Throughout this document, values are a machine-learned model's estimates of what the named functional would produce, not calculations or measurements. Some random noise has been added.

Here the separation energy per unit area (after relaxation, impurity kept on the side that minimizes the energy) for indium(101) on Co2Si-type dinickel silicide (210) with B at a dose of 4.0e14 cm^-2 where the two meet (remark: not checked against measurements) is given by estimated r2SCAN as about 1.2 J m⁻².
What does estimated HSE06 give for the interstitial detachment energy (cost of moving the added interstitial far from the cluster, all species neutral) of the B interstitial attached to a dopant-vacancy complex of composition Ga2V in Si (elemental silicon)? 5.6 eV.
Question: For C on O's site next to Sb on Sn's site in rutile SnO2 (P42/mnm), what is the binding energy of the complex (positive if bound) for neutral defects in estimated HSE06? Answer: about 1.3 eV.
Turning to the cobalt(0001)/tantalum nitride (110) (rock salt type) stack with O impurities at 9.2e14 cm⁻² between the layers (remark: this method has passed no lab check, and failed one on pairs that react), the estimated r2SCAN+rVV10 relaxed work of separation (cost per unit area of detaching the film, with the impurity on the more favourable face) amounts to 1.2 J m⁻².
Applied to cadmium(0001) on B-terminated aluminium diboride-type zirconium diboride (0001) with H at an areal density of 10.6 nm^-2 where the two meet (remark: this method has passed no lab check, and failed one on pairs that react), estimated r2SCAN+rVV10 gives the relaxed separation work (lower of the values for leaving the impurity on the film or on the substrate) as 0.8 J m⁻².
Entry for zirconium incorporated on the zinc sublattice adjacent to interstitial chromium in zinc-blende SZn (F-43m): estimated HSE06 binding energy of the complex (energy cost of separating the pair) for neutral pair from neutral constituents = about 1.1 eV.
With estimated HSE06, the complex binding energy (neutral defects, positive = bound) for a vacancy of Si next to Be on Si's site in zinc-blende SiGe (F-43m, an ordered alloy) is about 0.7 eV.
For a layer of aluminum(001) on a substrate of aluminium diboride-type magnesium diboride (10-11) with F at a coverage of 0.88 ML sandwiched between them (remark: this method has passed no lab check, and failed one on pairs that react), we find the estimated r2SCAN+rVV10 relaxed film-substrate work of separation to be about 1.0 J m⁻².
The association energy (neutral pair from neutral constituents, isolated defects minus complex) for the Cu$_{\mathrm{Si}}$-Pd$_{\mathrm{Si}}$ associate in zincblende Si$_{0.5}$Ge$_{0.5}$ (F$\bar{4}$3m, an ordered alloy), according to estimated HSE06, is 0.4 eV.
If estimated HSE06 is used for a single vanadium interstitial trapped by a vacancy with three Zn on neighbouring lattice sites in diamond cubic Si (remark: all defects neutral), the resulting interstitial-to-cluster binding energy is 1.8 eV.
The predicted energy of segregation (dopant at the optimal interface site minus dopant in the semiconductor) for the B interstitial at the interface that germanium(111) forms with platinum silicide (MnP type) (remark: an idealized interface), using estimated r2SCAN, is -2.6 eV.
As for nickel(001) on titanium dioxide (110) (rutile type) with O at a coverage of 3/4 ML trapped beneath the film (remark: not checked against measurements), the impurity-modified work of separation with estimated r2SCAN comes out at 0.45 J m⁻².
The short answer is that the estimated r2SCAN interface segregation energy (referenced to the dopant inside the semiconductor, negative if the best interface site attracts it) for the Sb-on-Si substitution at the plane of contact between Ca5Ge3 and silicon(001) (remark: an idealized interface) is -1.80 eV.
At the estimated HSE06 level, the E<sub>bind</sub> (neutral defects, > 0 is attractive) for a defect pair of interstitial N and interstitial Zr in cubic BAs (F-43m) is about 2.58 eV.
Here the segregation energy (energy change on moving the dopant from inside the semiconductor to its most stable interface site) for an interstitial Ru atom located at the silicon(001)/gadolinium boundary (remark: an idealized interface) is given by estimated r2SCAN as about -2.48 eV.
[estimated r2SCAN] The best-site segregation energy (interface minus semiconductor interior) for one Mg atom in place of a host Ge atom in the interfacial region of hafnium carbide (rock salt)/germanium(111) (remark: an idealized interface) is -1.5 eV.
The bulk-to-interface segregation energy that estimated r2SCAN assigns to N at a site normally held by Si at the buried interface of Rh2Si (Co2Si type)-covered silicon(110) (remark: an idealized interface) is -1.9 eV.
In estimated HSE06, the binding energy (positive if they attract) (between neutral defects) associated with a defect pair of P replacing Ga and C replacing As (P$_{Ga}$–C$_{As}$) in cubic GaAs is about 1.47 eV.
